These calculated values have been blurred a little, so none is exact.

[approximate HSE06 with spin–orbit coupling] The CBO (Hg0.25Mg0.75Se − Zn0.9375Cd0.0625Te) for Zn0.9375Cd0.0625Te/Hg0.25Mg0.75Se on ZnSe0.0625Te0.9375(001) is about -0.87 eV.
Evaluating the CBO (AlAs0.4375Sb0.5625 − GaAs0.3125Sb0.6875) for the junction between GaAsSb (68.75% Sb) and AlAsSb (56.25% Sb), strained to InP (001) with approximate HSE06 with spin–orbit coupling gives about -0.03 eV.
Question: For the junction between In0.4375Ga0.5625As0.9375Sb0.0625 and Hg0.0625Cd0.9375S0.8125Se0.0625Te0.125, strained to InP (110) (remark: this method failed a lab check: barrier for electrons), what is the CBO (Hg0.0625Cd0.9375S0.8125Se0.0625Te0.125 − In0.4375Ga0.5625As0.9375Sb0.0625) in approximate HSE06 with spin–orbit coupling? Answer: about 0.08 eV.
Density functional theory with approximate HSE06 with spin–orbit coupling puts the CBO (In0.625Ga0.375As − In0.3125Al0.6875Sb) for the junction between InAlSb (31.25% In) and InGaAs (62.5% In), strained to GaSb (001) at -1.48 eV.
In the case of the junction between SiGe (40.625% Ge) and SiGe (75% Ge), strained to Si0.25Ge0.75 (001), the CBO (Si0.25Ge0.75 − Si0.59375Ge0.40625) from approximate HSE06 with spin–orbit coupling is about 0.2 eV.
The approximate HSE06 with spin–orbit coupling functional places the CBO (GaAs0.9375P0.0625 − Al0.9375Ga0.0625As) for the junction between AlGaAs (93.75% Al) and GaAsP (6.25% P), strained to GaAs (001) at about -0.22 eV.
With the approximate HSE06 with spin–orbit coupling functional, the CBO (GaN − In0.0625Al0.9375N) for the junction between InAlN (6.25% In) and GaN, strained to AlN (0001) works out to about -0.8 eV.
Question: For the junction between In0.25Ga0.75As0.5625P0.4375 and In0.3125Al0.4375Ga0.25As0.625P0.375, strained to GaAs (001), what is the CBO (In0.3125Al0.4375Ga0.25As0.625P0.375 − In0.25Ga0.75As0.5625P0.4375) in approximate HSE06 with spin–orbit coupling? Answer: about 0.44 eV.
Approximate HSE06 with spin–orbit coupling puts the CBO (Cd0.125Mg0.875S0.25Te0.75 − CdS0.4375Se0.5625) for the junction between CdSSe (56.25% Se) and Cd0.125Mg0.875S0.25Te0.75, strained to GaSb (001) at about 1.44 eV.
The approximate HSE06 with spin–orbit coupling prediction for the CBO (In0.125Al0.1875Ga0.6875As − In0.375Al0.625P) of In0.375Al0.625P/In0.125Al0.1875Ga0.6875As on GaAs(001) is about 0.14 eV.
The approximate dielectric-dependent hybrid with spin–orbit coupling functional places the CBO (PbHfO3 − BiScO3) for BiScO3/PbHfO3 on PbHfO3(001) (remark: this method failed a lab check: barrier for electrons) at about 0.3 eV.
Modelling GaAs0.6875P0.3125/GaAs on GaAs(001) with approximate HSE06 with spin–orbit coupling, one finds that the CBO (GaAs − GaAs0.6875P0.3125) is about 0.06 eV.
For the junction between Zn0.5625Cd0.4375S0.5625Te0.4375 and HgCdS (18.75% Hg), strained to InP (110), approximate HSE06 with spin–orbit coupling gives the CBO (Hg0.1875Cd0.8125S − Zn0.5625Cd0.4375S0.5625Te0.4375) as -0.86 eV.
Result for Cd0.625Mg0.375Se/ZnTe on ZnTe(001), approximate HSE06 with spin–orbit coupling level, CBO (ZnTe − Cd0.625Mg0.375Se): about 1.2 eV.
We consider In0.6875Ga0.3125As0.6875P0.3125/In0.5625Al0.25Ga0.1875As on InP(001), for which the approximate HSE06 with spin–orbit coupling CBO (In0.5625Al0.25Ga0.1875As − In0.6875Ga0.3125As0.6875P0.3125) is 0.0 eV.
Within approximate HSE06 with spin–orbit coupling, the CBO (Ge − Si0.28125Ge0.71875) for the junction between SiGe (71.875% Ge) and Ge, strained to Si0.28125Ge0.71875 (001) comes to -0.03 eV.
